formula, symmetry, system, theory, work function [eV]
HfAg4Au4, I4/mmm, (001) surface, ML-RPBE, 4.25
orthorhombic Sn3ZnC, Cmcm, (130) surface plane, ML-PBEsol, 4.27